Surrogate-model predictions

{"compound": "hexagonal boron nitride", "system": "magnesium incorporated on the boron sublattice neighboring tungsten incorporated on the boron sublattice", "method": "estimated HSE06 hybrid DFT", "remark": "shallow levels aren't counted", "charge-state transition level (-/0) referenced to the VBM [eV]": 4.54}
{"compound": "HfZrO4", "space_group": "Pc", "system": "Cu migration by the interstitial mechanism, ordered ferroelectric, charge +1", "method": "ML-r2SCAN meta-GGA", "migration barrier [eV]": 1.22}
{"compound": "α-quartz SiO2", "space_group": "P3221", "system": "N on O's site next to Y on Si's site", "method": "ML-predicted HSE06 hybrid DFT", "E_bind for (N_O–Y_Si) (q = -1) from N_O (q = 0) + Y_Si (q = -1) (energy released on pairing) [eV]": 0.08}
{"compound": "2H-aluminum nitride", "system": "indium incorporated on the aluminum sublattice neighboring titanium incorporated on the aluminum sublattice", "method": "ML-predicted HSE06 hybrid DFT", "E_bind for (In_Al–Ti_Al) (q = -1) from In_Al (q = 0) + Ti_Al (q = -1) (energy released on pairing) [eV]": 0.08}